A fitted model's guesses for real and hypothetical materials.

crystal, functional, remark, result
sodium antimonate–lanthanum aluminate heterointerface on a (001) LaAl0.75Ga0.25O3 substrate, an ML model of a dielectric-dependent hybrid + spin-orbit coupling, this method failed a lab check, valence band offset ΔE_v (positive if lower in LaAlO3) -0.90 eV
barium titanate–sodium antimonate heterointerface on a (001) Ca0.5Pb0.5Sn0.5Ti0.5O3 substrate, an ML model of a dielectric-dependent hybrid + spin-orbit coupling, this method failed a lab check, valence band offset ΔE_v (positive if lower in NaSbO3) 0.99 eV
Ba0.5Sr0.5TiO3–LaGa0.5In0.5O3 heterointerface on a (001) NaTaO3 substrate, an ML model of a dielectric-dependent hybrid + spin-orbit coupling, this method failed a lab check, valence band offset ΔE_v (positive if lower in LaGa0.5In0.5O3) 0.32 eV
β-Al1.25Ga0.75O3–β-Al0.75In0.25GaO3 heterointerface on a (010) β-AlGaO3 substrate, an ML model of a dielectric-dependent hybrid + spin-orbit coupling, this method failed a lab check, valence band offset ΔE_v (positive if lower in β-Al0.75In0.25GaO3) -0.13 eV
K0.5Na0.5SbO3–Ba0.5Sr0.5Sn0.5Ti0.5O3 heterointerface on a (001) KTaO3 substrate, an ML model of a dielectric-dependent hybrid + spin-orbit coupling, this method failed a lab check, valence band offset ΔE_v (positive if lower in Ba0.5Sr0.5Sn0.5Ti0.5O3) -0.33 eV
bismuth scandate–Ba0.5Pb0.5TiO3 heterointerface on a (001) KTaO3 substrate, an ML model of a dielectric-dependent hybrid + spin-orbit coupling, this method failed a lab check, valence band offset ΔE_v (positive if lower in Ba0.5Pb0.5TiO3) 0.04 eV
Ca0.5Pb0.5Zr0.5Hf0.5O3/KSbO3 on AgTaO3(001), an ML model of a dielectric-dependent hybrid + spin-orbit coupling, this method failed a lab check, valence band offset ΔE_v (positive if lower in KSbO3) 1.47 eV
β-Al0.5Ga1.5O3/β-Al1.5In0.5O3 on β-AlIn0.25Ga0.75O3(001), an ML model of a dielectric-dependent hybrid + spin-orbit coupling, this method failed a lab check, valence band offset ΔE_v (positive if lower in β-Al1.5In0.5O3) 0.26 eV
PbTiO3/PbTi0.5Ge0.5O3 on Ba0.5Pb0.5TiO3(001), an ML model of a dielectric-dependent hybrid + spin-orbit coupling, this method failed a lab check, valence band offset ΔE_v (positive if lower in PbTi0.5Ge0.5O3) 0.09 eV
PbHf0.25Sn0.75O3–BaSn0.5Ge0.5O3 heterointerface on a (001) NdScO3 substrate, an ML model of a dielectric-dependent hybrid + spin-orbit coupling, this method failed a lab check, valence band offset ΔE_v (positive if lower in BaSn0.5Ge0.5O3) 0.74 eV
β-Al1.25Ga0.75O3–β-Al1.25In0.25Ga0.5O3 heterointerface on a (010) β-Al0.75In0.25GaO3 substrate, an ML model of a dielectric-dependent hybrid + spin-orbit coupling, this method failed a lab check, valence band offset ΔE_v (positive if lower in β-Al1.25In0.25Ga0.5O3) 0.08 eV
β-Al0.25Ga1.75O3–β-In2O3 heterointerface on a (−201) β-Al0.5Ga1.5O3 substrate, an ML model of a dielectric-dependent hybrid + spin-orbit coupling, this method failed a lab check, valence band offset ΔE_v (positive if lower in β-In2O3) -0.71 eV